All results below come from a machine-learned surrogate that estimates what the named method would give; none is a calculation or measurement. Some random noise has been added.

Q: What is the ML-predicted r2SCAN relaxed work of adhesion for a film of Mo(110) on V-ended V3Si(001) (A15 structure) with N at 1/2 monolayer coverage at the interface (remark: not checked against measurements)? A: 3.5 J/m².
For the Te-on-N substitution immediately neighbouring the As_Si substitutional defect in β-Si3N4 (remark: all defects neutral), ML-predicted HSE06 gives the pair binding energy as 2.26 eV.
For a pair of adjacent defects in monolayer WSe2 comprising a vacancy on the W sublattice and the P-on-Se substitution (remark: all defects neutral), the ML-predicted HSE06 defect-defect binding energy is 0.46 eV.
In ML-predicted r2SCAN, the segregation energy (dopant energy at the best interface site minus that inside the semiconductor) associated with an interface between amorphous TaYO4 and Si(001) containing the Cu interstitial (remark: an idealized interface; a learned potential made the glass) is about -0.37 eV.
Estimated association energy (energy released on pairing, with all species neutral) for the 1NN complex of the La-on-Si substitution with one Sc atom in an interstitial position in Si3N4 (P63/m) (ML-predicted HSE06): about 5.4 eV.
Checked the ML-predicted HSE06 pair dissociation energy (energy needed to split the neutral pair into isolated neutral defects) for the first-neighbour pair formed by substitutional B on the Ga site and a single Ga vacancy in GaSb (F-43m) and got 0.3 eV.
Method: ML-predicted r2SCAN; property: relaxed separation work (lower of the values for leaving the impurity on the film or on the substrate); structure: the Sc(0001)/B-ended ZrB2(0001) (aluminium diboride structure) stack with 1.6 C atoms per square nanometre between the layers (remark: not checked against measurements); value: 5.73 J/m².
We report the ML-predicted HSE06 neutral-interstitial binding energy for the dopant-decorated vacancy Be3V in silicon after capturing a single Zn interstitial as 3.5 eV.
Result for the Re-on-Ge substitution in the first coordination shell of Be at a site normally held by Ge in SiGe (F-43m), ML-predicted HSE06 level, binding energy (cost of moving the two defects far apart, all species neutral): 0.5 eV.
